Estimated by a model fitted to DFT

Task: estimate the ML-r²SCAN+rVV10 result for the Fm-3m PtSn2 (111)/Pm-3m PrHg (100) interface.
Answer: work of separation W_sep 2.3 J/m^2

Task: estimate the ML-r²SCAN+rVV10 result for the I4/mcm Ta2Ni (101)/Im-3m Li (110) interface.
Answer: work of separation W_sep 2.2 J/m^2

Q: What does ML-r²SCAN+rVV10 give for Im-3m W(110) on P6/mmm SrPd5(0001)?
A: The work of separation W_sep is 5.1 J/m^2.

Task: estimate the ML-r²SCAN+rVV10 result for the P42/mnm CoF2 (101)/R3m MoS2 (0001) interface.
Answer: work of separation W_sep 0.3 J/m^2

Task: estimate the ML-r²SCAN+rVV10 result for the Pm-3m NiAl (111)/Im-3m V (100) interface.
Answer: work of separation W_sep 4.3 J/m^2

Q: What does ML-r²SCAN+rVV10 give for the Fm-3m Ag (110)/I4/mmm Rb2HgO2 (001) interface (remark: this method failed a lab check: work of separation)?
A: The work of separation W_sep is 0.5 J/m^2.

Q: What does ML-r²SCAN+rVV10 give for Pt3Sn(111) on K-ended KMgF3(001) (cubic perovskite structure) (remark: this method failed a lab check: a work of adhesion's change between two substrates)?
A: The work of separation W_sep is 0.4 J/m^2.

Q: What does ML-r²SCAN+rVV10 give for the P-3m1 HfTe2 (0001)/Pnma LaInO3 (110) interface (remark: this method failed a lab check: work of separation)?
A: The work of separation W_sep is 0.4 J/m^2.

Task: estimate the ML-r²SCAN+rVV10 result for the P42/mnm CoGa3 (001)/F-43m AlP (100) interface (remark: this method failed a lab check: work of separation).
Answer: work of separation W_sep 1.9 J/m^2

Task: estimate the ML-r²SCAN+rVV10 result for Fm-3m Co(111) on Pnnm PtGe2(101).
Answer: work of separation W_sep 2.9 J/m^2

Q: What does ML-r²SCAN+rVV10 give for the Fd-3m YNi2 (100)/Pnma NiGe (001) interface?
A: The work of separation W_sep is 3.2 J/m^2.

Q: What does ML-r²SCAN+rVV10 give for Ag(111) on LiNbO3(11−20) (lithium niobate structure) (remark: this method failed a lab check: a work of adhesion's change between two substrates)?
A: The work of separation W_sep is 0.6 J/m^2.

Task: estimate the ML-r²SCAN+rVV10 result for the Fm-3m Co2MnSi (111)/Fm-3m LaH2 (111) interface.
Answer: work of separation W_sep 3.2 J/m^2

Task: estimate the ML-r²SCAN+rVV10 result for the I4/mmm In (001)/P63/mmc Re (10-11) interface.
Answer: work of separation W_sep 3 J/m^2

Q: What does ML-r²SCAN+rVV10 give for the Fd-3m ZrW2 (110)/Pnma GdGaO3 (001) interface (remark: this method failed a lab check: work of separation)?
A: The work of separation W_sep is 3.2 J/m^2.

Task: estimate the ML-r²SCAN+rVV10 result for R-3c NdAlO3(11-20) on F-43m YNiSb(110).
Answer: work of separation W_sep 1.4 J/m^2